compound; symmetry; theory; result
SnOF2; Pca2_1, No. 29; ML-r²SCAN and r²SCAN+rVV10; electronic permittivity 3.00
CaV4CdB2O15; R-3, No. 148; ML-r²SCAN, quasi-harmonic to first order; mean linear thermal expansion at 300 K by r2SCAN 7.1 10⁻⁶/K